Estimated by a model fitted to DFT

compound, functional, remark, result
monoclinic Nb2Se(001) grown on scheelite-type ZrGeO4(001), surrogate r2SCAN+rVV10, this method failed a lab check: work of separation, work of interfacial separation 1.02 J/m^2
hexagonal Mg(0001) grown on β-Ta2N(0001), surrogate r2SCAN+rVV10, -, work of interfacial separation 3.22 J/m^2
P63/mcm Y5Ge3(0001) on Im-3m Li(110), surrogate r2SCAN+rVV10, -, work of interfacial separation 1.41 J/m^2
Pbam Ca2SnO4(101) on Fm-3m Rb2O(110), surrogate r2SCAN+rVV10, -, work of interfacial separation 1.17 J/m^2
fcc Ag(110) grown on CrB-type TaB(010), surrogate r2SCAN+rVV10, -, work of interfacial separation 3 J/m^2
P21/c BaO2H2(001) on I-42d CuGaSe2(101), surrogate r2SCAN+rVV10, -, work of interfacial separation 0.66 J/m^2
wurtz-stannite Cu2CdSiSe4(010) grown on tetragonal CaO2(001), surrogate r2SCAN+rVV10, -, work of interfacial separation 0.32 J/m^2
tetragonal Hf3Te2(001) grown on orthorhombic GeSe(100), surrogate r2SCAN+rVV10, this method failed a lab check: work of separation, work of interfacial separation 0.35 J/m^2
fcc Cu(100) grown on trigonal Ta2C(0001), surrogate r2SCAN+rVV10, -, work of interfacial separation 4.35 J/m^2
tetragonal Hf3Si2(100) grown on cubic LaPb3(100), surrogate r2SCAN+rVV10, -, work of interfacial separation 2.29 J/m^2
AlB2-type YSi2(10-10) grown on orthorhombic TiGe2(111), surrogate r2SCAN+rVV10, -, work of interfacial separation 1.76 J/m^2
hexagonal Be(10-11) grown on fcc Rh(110), surrogate r2SCAN+rVV10, -, work of interfacial separation 5.24 J/m^2
L12 CuAu3(111) grown on L12 NbRh3(111), surrogate r2SCAN+rVV10, -, work of interfacial separation 3.67 J/m^2
I4/mmm NbPd3(001) on Fd-3m LaRu2(100), surrogate r2SCAN+rVV10, -, work of interfacial separation 4.39 J/m^2
Fm-3m Cu(100) on Pnma Sr2Ge(001), surrogate r2SCAN+rVV10, this method failed a lab check: work of separation, work of interfacial separation 1.64 J/m^2
Cu3Au(111)/rock salt-structured ZrN(001), surrogate r2SCAN+rVV10, "this method has passed no lab check, and failed one on pairs that react", work of separation (WoS) 2.3 J/m^2
C2/m CoGe(100) on P4132 Ta3Al2C(110), surrogate r2SCAN+rVV10, -, work of interfacial separation 4.08 J/m^2
P63/mmc WB2(0001) on Fm-3m YB12(111), surrogate r2SCAN+rVV10, -, work of interfacial separation 8.67 J/m^2
hexagonal CuS(0001) grown on orthorhombic Ba3P4(110), surrogate r2SCAN+rVV10, this method failed a lab check: work of separation, work of interfacial separation 1.2 J/m^2
MAX-phase Ti2GaN(0001) grown on orthorhombic HfSi2(010), surrogate r2SCAN+rVV10, -, work of interfacial separation 5.24 J/m^2
Fm-3m TiC(100) on I4/mmm VNi3(001), surrogate r2SCAN+rVV10, -, work of interfacial separation 4.09 J/m^2
L12 ScRh3(110) grown on bcc Na(100), surrogate r2SCAN+rVV10, -, work of interfacial separation 1.63 J/m^2
L21 Co2FeAl(110) grown on tetragonal LuPO4(100), surrogate r2SCAN+rVV10, this method failed a lab check: work of separation, work of interfacial separation 0.95 J/m^2
cubic TbHg(111) grown on cubic LaZn(110), surrogate r2SCAN+rVV10, -, work of interfacial separation 2.02 J/m^2
hexagonal CrSb(10-10) grown on cubic NbO(100), surrogate r2SCAN+rVV10, -, work of interfacial separation 2.52 J/m^2
cubic Fe(111) grown on cubic RuAl(100), surrogate r2SCAN+rVV10, -, work of interfacial separation 4.68 J/m^2
tetragonal MoSi2(001) grown on rhombohedral Bi(0001), surrogate r2SCAN+rVV10, -, work of interfacial separation 0.79 J/m^2
cubic BaZrO3(100) grown on cubic CaS(100), surrogate r2SCAN+rVV10, -, work of interfacial separation 1.48 J/m^2
P-31m CdAs2O6(10-10) on Pnma BaCl2(100), surrogate r2SCAN+rVV10, -, work of interfacial separation 0.47 J/m^2
trigonal TiS2(0001) grown on tetragonal Ba2CaWO6(101), surrogate r2SCAN+rVV10, -, work of interfacial separation 0.61 J/m^2
P6/mmm CoSn(0001) on Fd-3m ZrMo2(111), surrogate r2SCAN+rVV10, -, work of interfacial separation 5.02 J/m^2
tetragonal BaSrTi2O6(110) [perovskite (100)] grown on cubic PtP2(100), surrogate r2SCAN+rVV10, -, work of interfacial separation 1.51 J/m^2